Estimates, from a fitted model

ML-estimated band gap [eV]
CsYGe₀.₀₈Sn₀.₉₂S₄ = 2.71
MgLa₂S₁.₂Se₂.₈ = 2.50
Ce4CoSbTe8 = 0.50
Sr0.7Ba0.3O = 4.87
EuLiS₃Sc = 1.86
Ba₁.₇₅Sr₀.₂₅CoWO₆ = 2.45
Cl₃H₁₃N₁₀P₄ = 6.20
Br₄CaLi₂ = 6.77
Fe₆NO₂₁Sm₉ = 2.12
AsSe₂ = 1.66
Cd₀.₄₇₅Zn₀.₀₂₅In₂.₂₅Ag₀.₂₅Te₄ = 0.77
Cd0.97Pd0.03S = 2.35
Gd₁.₂Y₀.₈Zr₂O₇ = 4.85
In₀.₁₈Ga₁.₈₂HgSe₄ = 1.90
CsFe₉Mn₄Se₁₈ = 0.59
AsKS₄Sr = 2.86
B₁₆Cs₂Cu₃O₂₈ = 3.29
Li₀.₉₄Cs₀.₀₆Br = 7.27
LiLaS2O8 = 7.70
Ga₂Se₀.₀₉Te₂.₉₁ = 1.11
Fe0.8O2Sb0.2 (P1) = 1.41
AsCsS₃Zn = 2.71
Pb0.85Sr0.15Se = 0.61
LiIn3S5 = 2.36
ClRuS = 1.10
Pb₀.₉₉Co₀.₀₁Se = 0.25
CdKRbS₂ = 3.07
Mn2Bi0.2Sb0.8AsSe5 = 1.06
AlCd₂Cs₆H₁₄K = 3.78
Cs₂NaBiCl₅.₈₂F₀.₁₈ = 3.32
MnS₀.₉₇Se₀.₀₃O₄ = 5.48
AgCl₁₀Eu₂K₂Lu = 3.19